{"compound": "amorphous K49Si47Mg4 oxide", "method": "ML-r2SCAN with HSE06's shift", "remark": "a learned potential made the glass; this method failed a lab check", "estimated optical gap E_opt from Tauc extrapolation [eV]": 5.39}
{"compound": "a-Y0.62Al0.38O0.766N0.49", "method": "ML-r2SCAN with HSE06's shift", "remark": "a learned potential made the glass; this method failed a lab check", "estimated optical gap E_opt from Tauc extrapolation [eV]": 3.63}
{"compound": "amorphous Te56Ti38Mg6 oxide", "method": "ML-r2SCAN with HSE06's shift", "remark": "a learned potential made the glass; this method failed a lab check", "estimated optical gap E_opt from Tauc extrapolation [eV]": 3.62}
{"compound": "amorphous 50.6WO3-20.5Al2O3-28.9HfO2 (mol%)", "method": "ML-r2SCAN with HSE06's shift", "remark": "a learned potential made the glass; this method failed a lab check", "estimated optical gap E_opt from Tauc extrapolation [eV]": 4.27}
{"compound": "a-Hf3Te80Si17", "method": "ML-r2SCAN with HSE06's shift", "remark": "a learned potential made the glass; this method failed a lab check", "estimated optical gap E_opt from Tauc extrapolation [eV]": 0.78}
{"compound": "a-Ba21Ga31B48", "method": "ML-r2SCAN with HSE06's shift", "remark": "a learned potential made the glass; this method failed a lab check", "estimated optical gap E_opt from Tauc extrapolation [eV]": 2.20}
{"compound": "amorphous Ge48Se28Te24", "method": "ML-r2SCAN with HSE06's shift", "remark": "a learned potential made the glass; this method failed a lab check", "estimated optical gap E_opt from Tauc extrapolation [eV]": 0.57}
{"compound": "a-Ge32Se51S17", "method": "ML-r2SCAN with HSE06's shift", "remark": "a learned potential made the glass; this method failed a lab check", "estimated optical gap E_opt from Tauc extrapolation [eV]": 1.70}
{"compound": "amorphous Ti4Te96", "method": "ML-r2SCAN with HSE06's shift", "remark": "a learned potential made the glass; this method failed a lab check", "estimated optical gap E_opt from Tauc extrapolation [eV]": 0.50}
{"compound": "amorphous 80.2SiO2-15Al2O3-4.8B2O3 (mol%)", "method": "ML-r2SCAN with HSE06's shift", "remark": "a learned potential made the glass; this method failed a lab check", "estimated optical gap E_opt from Tauc extrapolation [eV]": 6.91}
{"compound": "amorphous Si52Na31B17 oxide", "method": "ML-r2SCAN with HSE06's shift", "remark": "a learned potential made the glass; this method failed a lab check", "estimated optical gap E_opt from Tauc extrapolation [eV]": 6.21}
{"compound": "amorphous Si62N38 oxynitride with 45% N", "method": "ML-r2SCAN with HSE06's shift", "remark": "a learned potential made the glass; this method failed a lab check", "estimated optical gap E_opt from Tauc extrapolation [eV]": 4.29}
{"compound": "a-Sb8Ge5Se87", "method": "ML-r2SCAN with HSE06's shift", "remark": "a learned potential made the glass; this method failed a lab check", "estimated optical gap E_opt from Tauc extrapolation [eV]": 1.41}
{"compound": "a-Hf41As37Te22", "method": "ML-r2SCAN with HSE06's shift", "remark": "a learned potential made the glass; this method failed a lab check", "estimated optical gap E_opt from Tauc extrapolation [eV]": 1.92}
{"compound": "amorphous 56.1TiO2-24.5Al2O3-17.3Nb2O5-2.2Ta2O5 (mol%)", "method": "ML-r2SCAN with HSE06's shift", "remark": "a learned potential made the glass; this method failed a lab check", "estimated optical gap E_opt from Tauc extrapolation [eV]": 4.18}
{"compound": "a-As55Ge22Se23", "method": "ML-r2SCAN with HSE06's shift", "remark": "a learned potential made the glass; this method failed a lab check", "estimated optical gap E_opt from Tauc extrapolation [eV]": 0.88}
{"compound": "amorphous Sb57Se15Te28", "method": "ML-r2SCAN with HSE06's shift", "remark": "a learned potential made the glass; this method failed a lab check", "estimated optical gap E_opt from Tauc extrapolation [eV]": 0.44}
{"compound": "a-Si42Ga9Se49", "method": "ML-r2SCAN with HSE06's shift", "remark": "a learned potential made the glass; this method failed a lab check", "estimated optical gap E_opt from Tauc extrapolation [eV]": 1.80}
{"compound": "a-Al39Se37S24", "method": "ML-r2SCAN with HSE06's shift", "remark": "a learned potential made the glass; this method failed a lab check", "estimated optical gap E_opt from Tauc extrapolation [eV]": 2.98}
{"compound": "amorphous Y46Si24Lu19Hf11 oxide", "method": "ML-r2SCAN with HSE06's shift", "remark": "a learned potential made the glass; this method failed a lab check", "estimated optical gap E_opt from Tauc extrapolation [eV]": 5.73}
{"compound": "a-La24Te68S8", "method": "ML-r2SCAN with HSE06's shift", "remark": "a learned potential made the glass; this method failed a lab check", "estimated optical gap E_opt from Tauc extrapolation [eV]": 1.16}
{"compound": "a-Ca0.54Hf0.38Zr0.06Si0.02O0.627N0.556", "method": "ML-r2SCAN with HSE06's shift", "remark": "a learned potential made the glass; this method failed a lab check", "estimated optical gap E_opt from Tauc extrapolation [eV]": 3.26}
{"compound": "amorphous Nb75Sc14Co6Si5 oxide", "method": "ML-r2SCAN with HSE06's shift", "remark": "a learned potential made the glass; this method failed a lab check", "estimated optical gap E_opt from Tauc extrapolation [eV]": 4.21}
{"compound": "amorphous 82.5MgO-14.4SiO2-3.1B2O3 (mol%)", "method": "ML-r2SCAN with HSE06's shift", "remark": "a learned potential made the glass; this method failed a lab check", "estimated optical gap E_opt from Tauc extrapolation [eV]": 4.85}